Machine-learning estimates, not calculations

Hf substituting for Ga adjacent to interstitial Cu in zinc-blende GaAs was studied in estimated HSE06, where its energy gain upon Hf_Ga(+1) + Cu_i(-1) → Hf_Ga–Cu_i(0) equals 0.7 eV.

Interstitial O paired with vanadium in an interstitial position in sinoite (Si2N2O) was studied in surrogate hybrid DFT (HSE06), where its Eb for neutral pair from neutral constituents (positive = bound) equals 4.44 eV.

A single O vacancy as a nearest neighbour of the Mn_i defect in ferroelectric orthorhombic HfO2 was studied in ML-HSE06 (remark: shallow levels aren't counted), where its transition level above valence band (0/-1) equals 4.65 eV.

Within ML-predicted r2SCAN, Nb interstitial carrying total charge +2 in rutile GeO2 is found to have a hopping barrier for long-range diffusion of 1.86 eV.

Within estimated HSE06, substitutional Nb on the Ti site in the first coordination shell of the Hf_Ti substitutional defect in rutile TiO2 (P42/mnm) is found to have a stabilization energy of the pair in Hf_Ti(0) + Nb_Ti(+1) → Hf_Ti–Nb_Ti(+1) of -0.04 eV.

Within estimated HSE06, the As_B substitutional defect as a nearest neighbour of substitutional La on the B site in h-BN (P63/mmc) is found to have a binding energy (positive if they attract) (As_B(-2) + La_B(0) → As_B–La_B(-2)) of 1.14 eV.

Platinum at a silicon site next to a chlorine atom at an interstitial site in diamond cubic Si (Fd-3m) was studied in estimated HSE06, where its binding energy, neutral complex from neutral partners equals 1.46 eV.

Within ML-predicted HSE06, C on the O sublattice immediately neighbouring a single Fe interstitial in bixbyite In2O3 (Ia-3) (remark: shallow levels aren't counted) is found to have a +2/+1 level, VBM-referenced of 2.44 eV.

Te substituting for O directly beside the Al-on-Hf substitution in Hf0.5Zr0.5O2 in hafnia's polar orthorhombic form, with Hf and Zr in alternate (001) planes was studied in ML-predicted HSE06, where its neutral-state association energy equals 2.38 eV.

F on O's site next to Mg on Ga's site in InGaZnO4 (P2/m) (an ordered alloy) was studied in ML-HSE06 (remark: shallow levels aren't counted), where its +1/0 thermodynamic level (from VBM) equals 0.05 eV.

Within ML-predicted HSE06, the first-neighbour pair formed by Mo substituting for Ga and the S-on-O substitution in β-Ga2O3 is found to have a binding energy (positive if they attract) (between neutral defects) of 0.06 eV.

Within surrogate HSE06, a complex of Ga on the Zr site and interstitial O in m-ZrO2 is found to have an energy released by the reaction Ga_Zr(0) + O_i(+2) → Ga_Zr–O_i(+2) of 1.11 eV.

An extra Cu atom between lattice sites paired with the B_Si substitutional defect at nearest-neighbour distance in hafnon (HfSiO4) was studied in surrogate HSE06 (remark: shallow levels aren't counted), where its position of the +2/+1 level above the VBM equals 0.89 eV.

The Ga_Zr-Ni_Zr complex in zircon, ZrSiO4 was studied in estimated HSE06, where its fixed-charge binding energy for Ga_Zr(-1) + Ni_Zr(-1) → Ga_Zr–Ni_Zr(-2) equals -0.03 eV.

Within ML-HSE06, the F_i-Na_i complex in α-quartz SiO2 is found to have a reaction energy gain for F_i(0) + Na_i(+1) → F_i–Na_i(+1) of 0.25 eV.

Br_i [-1] in zinc-blende GaSb was studied in ML-estimated r2SCAN, where its hopping barrier for long-range diffusion equals 1.03 eV.